All values below are estimates from a machine-learned model of what the named method would give, not calculations or measurements. Some random noise has been added.

Property: complex binding energy (sum of the two neutral formation energies minus that of the neutral pair); system: the Se_O substitutional defect next to the Pt-on-Al substitution in α-Al2O3; surrogate HSE06 value: about 1.7 eV.
The entry for an extra Al atom between lattice sites bound to a monovacancy with three P substituted in its first shell in Ge (Fd-3m) records the surrogate HSE06 capture energy (drop in energy on adding one neutral interstitial to the neutral cluster) as 4.7 eV.
At the surrogate HSE06 level, the defect-pair binding energy (all species neutral, positive for attraction) for a complex of a single Nb atom replacing Ge and interstitial Zn at nearest-neighbour separation in Ge (Fd-3m) is about 1.3 eV.
In the case of a complex of one Pt atom in an interstitial position and the Co interstitial at nearest-neighbour separation in zinc-blende CdTe (remark: all defects neutral), the pairwise binding energy from surrogate HSE06 is about 1.28 eV.
The pair binding energy (neutral charge states, negative if unbound) that surrogate HSE06 assigns to Re occupying one Si site and a single Sn atom replacing Si in adjacent positions in the SiGe, ordered as zinc blende (the real alloy is random) lattice is 0.2 eV.
With the surrogate r2SCAN+rVV10 functional, the relaxed separation energy per unit area for Cr(110)/Zr-ended orthorhombic perovskite-type SrZrO3(101) with 1.0e15 H atoms per square centimetre between film and substrate (remark: this method failed a lab check: a work of adhesion's change between two substrates) works out to 1.10 J/m2.
Modelling the TiAl(101)/polar orthorhombic hafnia-type HfO2(210) interface with H at an areal density of 2.6 nm^-2 (remark: this method failed a lab check: a work of adhesion's change between two substrates) with surrogate r2SCAN+rVV10, one finds that the interfacial work of separation is about 1.9 J/m².
Within the surrogate r2SCAN+rVV10 approximation, the work of adhesion (energy per area to part the interface into relaxed surfaces, leaving the impurity where the energy is lower) for Ta-ended aluminium diboride-type TaB2(0001) covered first with Cl at a coverage of 1.17 ML and then with Ag(111) (remark: this method has passed no lab check, and failed one on pairs that react) takes the value 0.4 J/m2.
Applied to Mo(110) on rock salt-type NbC(001) with C at 3/4 monolayer coverage between them (remark: not checked against measurements), surrogate r2SCAN gives the relaxed work of adhesion as about 1.57 J/m2.
The short answer is that the surrogate r2SCAN interfacial work of separation for an interface holding N at a coverage of 0.90 ML between RuAl(110) and spinel-type MgAl2O4(001) (remark: not checked against measurements) is about 0.2 J/m².
Result for Ir(111) deposited over 5.0 atoms of F per square nanometre on M′-fergusonite-type YTaO4(010) (remark: this method failed a lab check: a work of adhesion's change between two substrates), surrogate r2SCAN+rVV10 level, interfacial work of separation (both surfaces relaxed, impurity retained by the one that binds it more strongly): 1.48 J/m2.
The short answer is that the surrogate r2SCAN segregation energy per dopant atom for one Mn atom in an interstitial position at the interface of Hf3Si2 on Si(111) (remark: an idealized interface) is about -2.8 eV.
